All values below are estimates from a machine-learned model of what the named method would give, not calculations or measurements. Some random noise has been added.

For the neutral-interstitial binding energy of a single Sc interstitial added to a cluster of four Al substituted next to a vacancy in Si, surrogate HSE06 yields 1.2 eV.
Here the relaxed film-substrate work of separation for the Tl (0001)/B-ended CuAl2-structured W2B (001) junction incorporating 2.4e14 C atoms per square centimetre (remark: not checked against measurements) is given by surrogate r2SCAN as 0.86 J/m2.
At the surrogate HSE06 level, the binding energy (neutral pair from neutral constituents, positive means attraction) for a nearest-neighbor Y_Be–F_O pair in wurtzite BeO (No. 186) is about 1.10 eV.
For the NiAl (110)/fluorite-structured ThO2 (111) stack with 6.3 B atoms per square nanometre between the layers (remark: this method failed a lab check: a work of adhesion's change between two substrates), we find the surrogate r²SCAN+rVV10 relaxed separation work (lower of the values for leaving the impurity on the film or on the substrate) to be 1.90 J/m2.
The surrogate r²SCAN+rVV10 result for the relaxed work of separation (impurity left on the energetically preferred surface) of In (101)/ZrO2 (210) (polar orthorhombic hafnia type) with Cl impurities at 9.5e14 cm⁻² between film and substrate (remark: this method failed a lab check: a work of adhesion's change between two substrates) is 0.6 J/m2.
With surrogate HSE06, the total binding energy (energy released on assembling the neutral cluster from isolated neutral defects) for the Sn2BiV complex in diamond cubic Si (Fd-3m) is about 3.3 eV.
The surrogate r2SCAN data give the relaxed work of separation (impurity left on the energetically preferred surface) for an interface holding 9.7 atoms/nm² of Al between Au (111) and Co2Si-structured Ni2Si (210) (remark: not checked against measurements) as about 2.2 J/m2.
For the impurity-modified work of separation of the Li (110)/B-ended aluminium diboride-structured TiB2 (0001) boundary decorated with 2.5 atoms of Ti per square nanometre (remark: this method has passed no lab check, and failed one on pairs that react), surrogate r²SCAN+rVV10 yields 4.0 J/m2.
